ML-r2SCAN meta-GGA gives RuCo3V2 (Cmmm, orthorhombic) an ωp of 3.58 eV.
ML-r2SCAN meta-GGA gives Li2Sn2Si2O7 (P-1) a hole mass of 1.80 m₀.